Machine-learning estimates, not calculations

With ML-predicted r2SCAN+rVV10, we obtain for a Sn(110) (I4_1/amd)/NbB(010) (Cmcm) junction a work of separation of 3.2 J/m².
Calculations on Cr(110) on top of SrMoO4(001) with ML-predicted r2SCAN+rVV10 (remark: this method failed a lab check: a work of adhesion's change between two substrates) yield a work of separation of 1.52 J/m².